ML-r2SCAN+U and HSE06 predicts that tetragonal BaSr2Fe2O6 [I4/mmm] has a high-frequency relative permittivity of 4.24.